Surrogate-model predictions

With estimated r2SCAN+rVV10, we obtain for K(110)/Ti-terminated Ti₃AlC₂(0001) (remark: this method has passed no lab check, and failed one on pairs that react) a work of separation of 0.85 J/m².
With estimated r2SCAN+rVV10, we obtain for the trigonal Zr₅Te₆(10-10)/rhombohedral CuInO₂(01-12) interface (remark: this method failed a lab check: work of separation) a work of separation of 0.94 J/m².
Calculations on the tetragonal Ba₃SiO₅(001)/tetragonal KAlF₄(001) interface with estimated r2SCAN+rVV10 yield a work of separation of 0.99 J/m².
With estimated r2SCAN+rVV10, we obtain for the cubic Li₂AgSb(110)/cubic ScN(100) interface a work of separation of 0.72 J/m².
Calculations on Zn(0001)/LiYF₄(112) with estimated r2SCAN+rVV10 (remark: this method failed a lab check: a work of adhesion's change between two substrates) yield a work of separation of 0.27 J/m².
Calculations on the cubic Ag(111)/cubic SrHg(111) interface with estimated r2SCAN+rVV10 yield a work of separation of 1.6 J/m².
Calculations on Na(110)/Mo₂C(101) with estimated r2SCAN+rVV10 (remark: this method has passed no lab check, and failed one on pairs that react) yield a work of separation of 1.42 J/m².
Calculations on La(111)/IrO₂(110) with estimated r2SCAN+rVV10 (remark: this method has passed no lab check, and failed one on pairs that react) yield a work of separation of 5.07 J/m².
Calculations on Pm-3m LaCd(100) on Im-3m Fe(100) with estimated r2SCAN+rVV10 yield a work of separation of 2.44 J/m².
With estimated r2SCAN+rVV10, we obtain for Pm-3m TaIr3(100) on P21/m ZrTe3(10-1) a work of separation of 2.93 J/m².
Calculations on the tetragonal Gd₂BiO₂(001)/tetragonal TaMoN(001) interface with estimated r2SCAN+rVV10 yield a work of separation of 2.28 J/m².
Calculations on Pmn21 Cu2HgSiS4(110) on I41/amd TbAsO4(110) with estimated r2SCAN+rVV10 yield a work of separation of 0.52 J/m².